Surrogate-model predictions

Cmce cobalt digermanide (110) deposited on Fm-3m argon(111) by ML-estimated r²SCAN+rVV10 (remark: this method failed a lab check: work of separation) => interfacial work of separation 0.17 J/m2
Im-3m molybdenum(100) deposited on I-42d copper gallium diselenide (110) by ML-estimated r²SCAN+rVV10 (remark: this method failed a lab check: work of separation) => interfacial work of separation 2.61 J/m2
Pm-3m cobalt aluminide (100) deposited on Immm V₃B₄(110) by ML-estimated r²SCAN+rVV10 => interfacial work of separation 5.29 J/m2
Im-3m tantalum(100) deposited on C2/m Hf₂Te(001) by ML-estimated r²SCAN+rVV10 => interfacial work of separation 2.19 J/m2
P-3m1 SrMg2Sb2(0001) on R-3m RbErS2(0001) by ML-estimated r²SCAN+rVV10 => interfacial work of separation 0.22 J/m2
I4/mmm BaO2(001) on I4mm BaSrTi2O6(110) [perovskite (100)] by ML-estimated r²SCAN+rVV10 => interfacial work of separation 1.88 J/m2
Pnma TiSi(001) on P2/c InTaO4(11-1) by ML-estimated r²SCAN+rVV10 (remark: this method failed a lab check: work of separation) => interfacial work of separation 1.89 J/m2
P6₃/mmc hafnium(0001) deposited on Cmc2₁ Gd₃GaO₆(110) by ML-estimated r²SCAN+rVV10 (remark: this method failed a lab check: work of separation) => interfacial work of separation 2.3 J/m2
R-3m PtCoO₂(0001) deposited on P4₂/mnm molybdenum dioxide (101) by ML-estimated r²SCAN+rVV10 => interfacial work of separation 3.99 J/m2
Pm-3m NbRh₃(110) deposited on P6₃/mmc niobium gallium carbide (10-10) by ML-estimated r²SCAN+rVV10 => interfacial work of separation 2.97 J/m2
P4/mmm SrNb₄O₆(001) deposited on P4₂/mnm magnesium antimonate (100) by ML-estimated r²SCAN+rVV10 (remark: this method failed a lab check: work of separation) => interfacial work of separation 2.1 J/m2
hafnium(0001)/antifluorite-structured lithium oxide (111) by ML-estimated r²SCAN+rVV10 (remark: this method failed a lab check: a work of adhesion's change between two substrates) => interfacial work of separation 0.86 J/m2